ScTaIr6 [P4/mmm]
functional: ML-DFT-r2SCAN
Poisson ratio: 0.254

LaYH₄Cl₂O₄ [P3]
functional: ML-r2SCAN+rVV10 shifted to the HSE06 gap
lowest photon energy with direct absorption coefficient α_dir ≥ 10 μm⁻¹: 7.13 eV

Hf₅AlN₄ [I4/m]
functional: ML-DFT-r2SCAN
VLT (10 nm film): 24.1 %

Au (111)/RuP₂ (101)
functional: ML-r2SCAN+rVV10
interface dipole barrier: 0.21 eV

La₂Ir₃Zn [P6₃/mmc]
functional: ML-DFT-r2SCAN
B/G: 3.69

Ca2IrPd3Sn4 [P-4m2]
functional: ML-DFT-r2SCAN
ħω of the lowest plasmon: 12.6 eV

NaBa₂Cl₆ [C2]
functional: ML-r2SCAN+U+rVV10 shifted to the HSE06 gap
static electronic birefringence: 0.35

La2HfCd2Cu4Au4 [Pmm2]
functional: ML-DFT-r2SCAN
total magnetic moment per atom: 0.000 μB per atom